Values estimated by a neural network for possibly hypothetical materials (not simulated directly).

When the (010) Lu1 Mo1 O4 surface (P2/c) (from the bulk band edges) is calculated with ML-HSE, the ionization energy is 6.2 eV. We ran ML-r²SCAN on the (321) La14 Ni6 P17 Sb2 Si2 surface (I-43m) and found that its E$_{surf}$ is 1.1 J m-2. When the (101) surface of SrMnBiF (P4/nmm) is calculated with ML-r²SCAN, the ionization energy is 3.5 eV. We ran ML-r²SCAN on the (10-10) C3 Hf2 Ir1 Ta2 surface (P6$_3$/mmc) and found that its workfunction is 3.9 eV. When Ag1 Ga1 Hg2 Te4 (I-42m) is calculated with ML-r²SCAN+rVV10, the rigidity modulus is 15 GPa. We ran ML-r²SCAN on melt-quenched amorphous Al$_{0.71}$Ti$_{0.18}$Lu$_{0.11}$O$_{1.59}$ (remark: a learned potential made the glass) and found that its ε$_s$ is 12. We ran an ML model of a learned potential on melt-quenched amorphous As$_{10}$Ga$_{11}$S$_{79}$ and found that its volumetric mass density is 2.5 g cm⁻³. When amorphous Ga90Ti10 oxynitride with 22% N is calculated with ML-r²SCAN (remark: a learned potential made the glass), the energy of formation per atom is -2.0 eV/atom. We ran ML-RPBE on the (0001) As4 Hf2 Nb3 surface (P6$_3$/mmc) and found that its ΔE_O (RPBE) is -2.2 eV. We ran ML-r²SCAN with HSE06 band edges on the Nb$_3$Ga/GaN (000-1) interface (remark: this method failed a lab check) and found that its Schottky barrier Φ$_n$ is 0.8 eV. We ran ML-r²SCAN+U on Cr1 Mo1 O6 W1 (I-4) and found that its m$_e$* is 1.7 m0. When F6 Os1 Tl1 (R-3) is calculated with ML-r²SCAN and HSE06, the low-frequency dielectric constant is 8. When Pt and Ta on each other's sites in Ta2Pt3Se8 (Pbam) (charge: 0) is calculated with ML-r²SCAN, the site-exchange energy for two neighboring atoms is 2.9 eV. We ran ML-HSE on Ba2 Lu1 O6 Sb1 (Fm-3m) and found that its optical permittivity ε$_{opt}$ is 3.8. When Cs1 K1 P2 (P2$_1$2$_1$2$_1$) (temperature: 300 K) is calculated with ML-r²SCAN+rVV10, the lattice thermal conductivity without isotope scattering is 0.6 W/m-K. We ran ML-r²SCAN on Ba1 Cl1 F6 N1 (R3m) and found that its E$_{form}$ is -1.7 eV/atom.